Crystal & Symmetry & Method & Magnitude of the spin polarization at the Fermi level [%] \\
\hline
TaNi6Ge & P4/mmm & ML-r2SCAN & 17.8 \\